Estimated by a model fitted to DFT

| Compound | Method | Remark | Work of separation [J/m²] |
|---|---|---|---|
| Fm-3m Th(110)/Pm-3m ScPt3(111) stack | ML-predicted r2SCAN+rVV10 | - | 3.8 |
| F-43m YNiBi(110)/Fm-3m Na2O(110) stack | ML-predicted r2SCAN+rVV10 | - | 1.1 |
| P41212 Ti5Si4(100) on Pm-3m LaPb3(111) | ML-predicted r2SCAN+rVV10 | - | 2 |
| Fm-3m Co2MnGa(100)/P63/mmc Co(0001) stack | ML-predicted r2SCAN+rVV10 | - | 4.9 |
| Pm-3m Ba3SnO(110) on P63/mmc Co(10-10) | ML-predicted r2SCAN+rVV10 | - | 1.2 |
| Pn-3m Ag2O(110)/F-43m YNiBi(110) stack | ML-predicted r2SCAN+rVV10 | - | 3.7 |
| Im-3m Mo(111)/P6/mmm HfB2(10-11) stack | ML-predicted r2SCAN+rVV10 | - | 3.9 |
| Pm-3m TbHg(110)/Pnma Ca3SiO(001) stack | ML-predicted r2SCAN+rVV10 | this method failed a lab check: work of separation | 1.4 |
| Pm-3m ZrRu(110)/I4/mmm WSi2(110) stack | ML-predicted r2SCAN+rVV10 | - | 4.2 |
| Fm-3m AcH2(110)/I4/mmm WSi2(001) stack | ML-predicted r2SCAN+rVV10 | - | 1.7 |
| Pm-3m MgAu(100)/Pnma Ni2Si(001) stack | ML-predicted r2SCAN+rVV10 | - | 2.6 |
| P-62m TaN(11-20) on P6/mmm LaZn5(0001) | ML-predicted r2SCAN+rVV10 | - | 2.3 |